Surrogate-model predictions

* monoclinic ZrO2, Zr-site W paired with Zr-site Ca (WZr–CaZr): estimated HSE06 complex binding energy (positive means attraction) for Ca_{Zr}^{0} + W_{Zr}^{2+} + h⁺ -> (Ca_{Zr}–W_{Zr})^{3+} 0.37 eV
* Si-I, Ni interstitial paired with a substitutional Ag atom (Ni_{i}–Ag_{Si}): ML-predicted HSE06 complex binding energy (positive means attraction) for EF at the CBM 0.87 eV
* zincblende SiGe (#216), Si self-interstitial paired with Ge-site B (Si_{i}–B_{Ge}), atomically ordered alloy: estimated HSE06 complex binding energy (positive means attraction) for EF at the CBM 0.63 eV
* diamond-cubic Ge, O interstitial paired with a substitutional Pd atom (O_{i}–Pd_{Ge}): ML-HSE06 complex binding energy (positive means attraction) for EF at the VBM 0.48 eV
* 4H-SiC (#186), Si-site Se paired with Si-site Al (SeSi–AlSi): estimated HSE06 complex binding energy (positive means attraction) for Al_{Si}^{1-} + Se_{Si}^{0} -> (Al_{Si}–Se_{Si})^{1-} 0.16 eV
* ferroelectric orthorhombic HfO2, Hf-site Ti paired with Hf-site Ta (TiHf–TaHf): surrogate HSE06 complex binding energy (positive means attraction) for Ta_{Hf}^{4-} + Ti_{Hf}^{2-} -> (Ta_{Hf}–Ti_{Hf})^{6-} -0.87 eV
* zincblende ZnTe, Cu interstitial paired with Zn-site Ti (Cu_{i}–Ti_{Zn}): surrogate HSE06 complex binding energy (positive means attraction) for Ti_{Zn}^{0} + Cu_{i}^{1-} -> (Ti_{Zn}–Cu_{i})^{1-} 0.32 eV
* alpha-quartz SiO2, O vacancy paired with O-site Te (VO–TeO): ML-HSE06 complex binding energy (positive means attraction) for Te_{O}^{0} + V_{O}^{2+} -> (Te_{O}–V_{O})^{2+} 1.9 eV
* wurtzite AlN, N vacancy paired with N-site Te (VN–TeN): surrogate HSE06 complex binding energy (positive means attraction) for Te_{N}^{0} + V_{N}^{2-} -> (Te_{N}–V_{N})^{2-} 2.52 eV
* zircon-type HfSiO4, Si-site P paired with Si-site Ge (PSi–GeSi): ML-predicted HSE06 complex binding energy (positive means attraction) for Ge_{Si}^{2-} + P_{Si}^{3-} -> (Ge_{Si}–P_{Si})^{5-} -1.12 eV
* sapphire (Al2O3), O-site N paired with O-site I (NO–IO): ML-estimated HSE06 complex binding energy (positive means attraction) for neutral pair from neutral constituents 5.41 eV
* monoclinic Ga2O3, Ni interstitial paired with O-site Se (Ni_{i}–Se_{O}): ML-predicted HSE06 complex binding energy (positive means attraction) for Se_{O}^{0} + Ni_{i}^{0} -> (Se_{O}–Ni_{i})^{0} 0.27 eV